Estimates, from a fitted model

- Zn0.986Se0.2265Te0.5285Sb0.259: ML-estimated refractive index ~ 2.9

It is known that CaFe2Si2O8 has an ML-estimated refractive index n of 1.81.